Properties predicted by machine learning for known or invented materials:

Ag5 Cu3 K4 Mn3 S9 in P-1, no. 2 (evaluated at temperature T = 300 K) was studied in ML-r²SCAN+rVV10, where its κ_lat without phonon-isotope scattering equals 0.50 W/mK.
Within ML-HSE, the (112) Cu2 O5 Ra3 surface in Immm, no. 71 (from the bulk band edges) is found to have an ionization potential (IP) of 4.41 eV.
Within ML-r²SCAN+U, the (010) Cr1 O6 V2 surface in Pc, no. 7 (from the bulk band edges) is found to have an ionization potential (IP) of 6.51 eV.
The (301) surface of SbTeBr in Pnma was studied in ML-r²SCAN+rVV10, where its surface energy equals 0.23 J/m².
Hg1 K2 Se4 Sn1 in I-42m, no. 121 was studied in ML-r²SCAN, where its high-frequency dielectric constant ε_∞ (r2SCAN) equals 5.84.
melt-quenched amorphous In0.52Sn0.24Hf0.24Ox was studied in ML-r²SCAN+rVV10 (remark: a learned potential made the glass), where its mass per unit volume equals 7.44 g/cc.
Within ML-r²SCAN+rVV10, 1L-ZrSe2/Cu (110) is found to have an unrelaxed work of separation W_sep of 1.13 J/m².
Within ML-r²SCAN, a crystalline PtLu/Al2O3 stack, with 4.5 O/nm² at the interface (remark: a learned potential made the glass) is found to have an unrelaxed work of separation of 3.42 J/m².